Surrogate-model predictions

[ML-predicted r2SCAN+rVV10] cubic BaSnO3 (100)/CdSb-type ZnAs (001) junction: W_sep = 1.2 J/m²
[ML-predicted r2SCAN+rVV10] fcc Au (111)/palmierite-type Sr3V2O8 (0001) junction (remark: this method failed a lab check: work of separation): W_sep = 0.57 J/m²
[ML-predicted r2SCAN+rVV10] hexagonal Ti2GaC (0001)/cubic Sr3SnO (100) junction: W_sep = 2.14 J/m²
[ML-predicted r2SCAN+rVV10] CsCl-type NdHg (100)/trigonal Er2O2Se (0001) junction (remark: this method failed a lab check: work of separation): W_sep = 1.86 J/m²
[ML-predicted r2SCAN+rVV10] delafossite PtCoO2 (01-12)/cubic LaPb3 (110) junction: W_sep = 2.01 J/m²
[ML-predicted r2SCAN+rVV10] hexagonal Hf2S (0001)/rhombohedral CuInO2 (01-12) junction (remark: this method failed a lab check: work of separation): W_sep = 4.21 J/m²
[ML-predicted r2SCAN+rVV10] fcc Al (100)/tetragonal TaAs (101) junction: W_sep = 2.46 J/m²
[ML-predicted r2SCAN+rVV10] L12 ThRh3 (111)/rhombohedral Bi2GeTe4 (0001) junction (remark: this method failed a lab check: work of separation): W_sep = 1.75 J/m²
[ML-predicted r2SCAN+rVV10] orthorhombic TiGe2 (111)/chalcopyrite MgGeP2 (110) junction (remark: this method failed a lab check: work of separation): W_sep = 1.3 J/m²
[ML-predicted r2SCAN+rVV10] R-3m Y2C(10-14) on Fm-3m K2S(110) (remark: this method failed a lab check: work of separation): W_sep = 0.76 J/m²
[ML-predicted r2SCAN+rVV10] Fd-3m LaPt2(110) on Pnma CaZrO3(100) (remark: this method failed a lab check: work of separation): W_sep = 1.77 J/m²
[ML-predicted r2SCAN+rVV10] tetragonal ZnF2 (100)/cubic SiC2N4 (100) junction: W_sep = 1.28 J/m²
[ML-predicted r2SCAN+rVV10] fcc Rh (111)/AuCu3-type TmIn3 (110) junction: W_sep = 3.39 J/m²
[ML-predicted r2SCAN+rVV10] monoclinic TaON (100)/cubic MnS (100) junction: W_sep = 1.22 J/m²
[ML-predicted r2SCAN+rVV10] TaN (10-11) [P-62m]/cubic HfO2 (110) junction (remark: this method failed a lab check: work of separation): W_sep = 2.18 J/m²
[ML-predicted r2SCAN+rVV10] Fm-3m Cu(110) on Cmcm TiSi2(021): W_sep = 2.86 J/m²
[ML-predicted r2SCAN+rVV10] cation-ordered rock-salt Li3NbO4 (110)/cubic GaAs (110) junction: W_sep = 0.54 J/m²
[ML-predicted r2SCAN+rVV10] cubic SrPd2 (111)/rhombohedral PdCoO2 (01-12) junction: W_sep = 1.95 J/m²
[ML-predicted r2SCAN+rVV10] cubic ScAl3 (111)/trigonal ZrS2 (0001) junction (remark: this method failed a lab check: work of separation): W_sep = 0.83 J/m²
[ML-predicted r2SCAN+rVV10] B20 PdGa (100)/hexagonal Zr3Al3C5 (0001) junction: W_sep = 2.45 J/m²
[ML-predicted r2SCAN+rVV10] cubic LaRh2 (111)/cubic Laves phase PrPt2 (111) junction: W_sep = 3.82 J/m²
[ML-predicted r2SCAN+rVV10] Pm-3m YZn(111) on P63/mmc Mg(0001): W_sep = 2.03 J/m²
[ML-predicted r2SCAN+rVV10] fcc Pt (100)/cubic CoSi2 (111) junction: W_sep = 4.53 J/m²
[ML-predicted r2SCAN+rVV10] cubic LaSe (100)/bcc Cs (100) junction: W_sep = 0.26 J/m²
[ML-predicted r2SCAN+rVV10] P63/m Nb3Se4(10-10) on Pnnm FeSe2(010) (remark: this method failed a lab check: work of separation): W_sep = 1.08 J/m²
[ML-predicted r2SCAN+rVV10] cubic V3Si (110)/MoSi2-type TaNi2 (112) junction: W_sep = 5.47 J/m²
[ML-predicted r2SCAN+rVV10] monoclinic TiO (201)/rock-salt ThSe (100) junction: W_sep = 1.69 J/m²
[ML-predicted r2SCAN+rVV10] Ca (111) on V-terminated cubic perovskite-type SrVO3 (001) (remark: this method has passed no lab check, and failed one on pairs that react): W_sep = 2.66 J/m²
[ML-predicted r2SCAN+rVV10] tetragonal Ta2B (001)/hexagonal PdTe (10-10) junction: W_sep = 3.06 J/m²
[ML-predicted r2SCAN+rVV10] fcc Th (100)/fcc Pb (111) junction: W_sep = 1.83 J/m²
[ML-predicted r2SCAN+rVV10] rhombohedral SrZrN2 (10-14)/cubic K2PtCl6 (100) junction: W_sep = 0.97 J/m²
[ML-predicted r2SCAN+rVV10] tetragonal WSi2 (101)/chalcopyrite AgGaTe2 (110) junction (remark: this method failed a lab check: work of separation): W_sep = 1.22 J/m²